To the reader: each result here is what a machine-learned model estimates the named functional would give, not a calculation or measurement. Some random noise has been added.

In the case of Co(0001) in contact with sinoite-type Si2N2O(110) across an interface containing 4.0 atoms of Cl per square nanometre (remark: this method failed its lab check), the work of separation from surrogate r2SCAN+rVV10 is 0.66 J/m2.
The relaxed interfacial work of separation obtained with surrogate r2SCAN+rVV10 for the Pb(111)-on-molybdenum disilicide-type MoSi2(001) interface carrying 1.1e15 atoms/cm² of C (remark: this method has passed no lab check, and failed one on pairs that react) is about 0.8 J/m².
The surrogate r2SCAN+rVV10 number for the relaxed work of separation of Fe(110) on rock salt-type TiN(001) with 3.7e14 atoms/cm² of F between them (remark: this method has passed no lab check, and failed one on pairs that react) is about 1.0 J/m2.
In the surrogate r2SCAN+rVV10 description of Cu(001) on CaF2(111) (fluorite structure) with 9.2e14 atoms/cm² of Ti between them (remark: this method failed a lab check: a work of adhesion's change between two substrates), the interfacial work of separation (both surfaces relaxed, impurity retained by the one that binds it more strongly) is 1.2 J/m².
The surrogate r2SCAN+rVV10 functional places the relaxed interfacial work of separation for the Cd(0001)/B-ended aluminium diboride-type ZrB2(0001) boundary decorated with Cl impurities at 9.6e14 cm⁻² (remark: this method has passed no lab check, and failed one on pairs that react) at 0.3 J/m2.
Density functional theory with surrogate r2SCAN puts the separation energy per unit area (after relaxation, impurity kept on the side that minimizes the energy) for aluminium diboride-type ScB2(10-11) coated with Ca(111), with N at a dose of 8.8e14 cm^-2 at the boundary (remark: not checked against measurements) at 2.9 J/m².
